Machine-learning estimates, not calculations

Task: estimate the ML-r²SCAN+rVV10 result for SbI₃(101̄1) (R3̄)/Ba₂ZnBi₂(010) (Ibam).
Answer: ideal work of separation (W_sep) 0.5 J/m^2

Task: estimate the ML-r²SCAN+rVV10 result for R-3m PtCoO2(11-20) on I4/mmm Ba2HfS4(001) (remark: this method failed a lab check: work of separation).
Answer: ideal work of separation (W_sep) 1.3 J/m^2

Task: estimate the ML-r²SCAN+rVV10 result for ZnSe(100) (F4̄3m)/SeO₂(100) (P4₂/mbc).
Answer: ideal work of separation (W_sep) 0.4 J/m^2

Task: estimate the ML-r²SCAN+rVV10 result for PtS₂(0001) (P3̄m1)/SrSb₂O₆(112̄0) (P3̄1m).
Answer: ideal work of separation (W_sep) 0.4 J/m^2

Task: estimate the ML-r²SCAN+rVV10 result for Nb₅N₆(101̄2) (P6₃/mcm)/TiGa₃(101) (I4/mmm).
Answer: ideal work of separation (W_sep) 2.8 J/m^2

Task: estimate the ML-r²SCAN+rVV10 result for Co(0001) (P6₃/mmc)/InGaO₃(0001) (P6₃/mmc) (remark: this method failed a lab check: work of separation).
Answer: ideal work of separation (W_sep) 1.6 J/m^2

Q: What does ML-r²SCAN+rVV10 give for NaBr(110) (Fm3̄m)/AlInAs₂(112) (P4̄m2) [zincblende (110)]?
A: The ideal work of separation (W_sep) is 0.7 J/m^2.

Task: estimate the ML-r²SCAN+rVV10 result for SnWO₄(010) (Pnna)/Ba₂MgWO₆(111) (Fm3̄m).
Answer: ideal work of separation (W_sep) 1.1 J/m^2